{"formula": "Ca2SnGe2", "sg": "Cmmm", "xc": "ML-r2SCAN", "speed of sound (transverse waves) [km s⁻¹]": 2.55}